Approximate values from a learned model for real and hypothetical materials (not calculations):

At the ML-r2SCAN+rVV10 level, Rh(111) on N-ended Ta2N(0001) (ε-Fe2N structure) (remark: this method failed a lab check) shows a W$_{sep}$ of 2.7 J m⁻².